compound; theory; remark; unrelaxed work of separation [J/m²]
Ba3Ni/amorphous Al2O3; ML-r²SCAN; a learned potential made the glass; 2.2
largely disordered LaY/amorphous HfO2, with 2 interfacial O atoms per nm²; ML-r²SCAN; a learned potential made the glass; 4.0
PdSi/amorphous HfO2; ML-r²SCAN; a learned potential made the glass; 1.6
largely disordered SrZr/amorphous HfO2; ML-r²SCAN; a learned potential made the glass; 3.3
largely disordered Al3Hf/amorphous ZrO2, with 7 interfacial O atoms per nm²; ML-r²SCAN; a learned potential made the glass; 3.3
Fe3Hf/amorphous HfO2; ML-r²SCAN; a learned potential made the glass; 3.2
crystalline Mo3MnN4/amorphous HfO2; ML-r²SCAN; a learned potential made the glass; 2.1
Sr3Sb/amorphous ZrO2; ML-r²SCAN; a learned potential made the glass; 2.9
crystalline Pd3Ir/amorphous HfO2; ML-r²SCAN; a learned potential made the glass; 1.3
crystalline TaZrN2/amorphous SiO2; ML-r²SCAN; a learned potential made the glass; 0.6
crystalline In3NbN4/amorphous HfO2; ML-r²SCAN; a learned potential made the glass; 1.6
Co3Si/amorphous ZrO2; ML-r²SCAN; a learned potential made the glass; 1.8
In3V/amorphous HfSiO4; ML-r²SCAN; a learned potential made the glass; 0.3
PdV on amorphous HfSiO4; ML-r²SCAN; a learned potential made the glass; 1.1
crystalline Zr3PdC4 on amorphous HfO2; ML-r²SCAN; a learned potential made the glass; 2.1
crystalline Ta3Be/amorphous Al2O3; ML-r²SCAN; a learned potential made the glass; 3.5
W3Au/amorphous ZrO2; ML-r²SCAN; a learned potential made the glass; 2.0
crystalline Lu/amorphous HfO2, with 4.5 interfacial O atoms per nm²; ML-r²SCAN; a learned potential made the glass; 4.7
Nb3Os/amorphous Al2O3; ML-r²SCAN; a learned potential made the glass; 2.8
crystalline HfWC2 on amorphous ZrO2; ML-r²SCAN; a learned potential made the glass; 2.2
SbTa/amorphous HfO2, with 7 interfacial O atoms per nm²; ML-r²SCAN; a learned potential made the glass; 2.2
BiCa/amorphous Al2O3; ML-r²SCAN; a learned potential made the glass; 1.6
SrAl/amorphous ZrO2; ML-r²SCAN; a learned potential made the glass; 2.6
W3Nb/amorphous HfO2, with 4.5 interfacial O atoms per nm²; ML-r²SCAN; a learned potential made the glass; 3.4
AlSr on amorphous HfO2 with 7 O/nm² between them; ML-r²SCAN; a learned potential made the glass; 2.9
crystalline La3Sc/amorphous Al2O3, with 7 interfacial O atoms per nm²; ML-r²SCAN; a learned potential made the glass; 2.8
crystalline VC/amorphous Al2O3, with 2 interfacial O atoms per nm²; ML-r²SCAN; a learned potential made the glass; 2.0
largely disordered TcZr/amorphous HfO2; ML-r²SCAN; a learned potential made the glass; 3.8
Ti3Mn/amorphous HfO2; ML-r²SCAN; a learned potential made the glass; 3.9
CoSi/amorphous ZrO2, with 2 interfacial O atoms per nm²; ML-r²SCAN; a learned potential made the glass; 2.6
CdMo/amorphous ZrO2; ML-r²SCAN; a learned potential made the glass; 0.8
Ti3Ca/amorphous ZrO2, with 4.5 interfacial O atoms per nm²; ML-r²SCAN; a learned potential made the glass; 3.8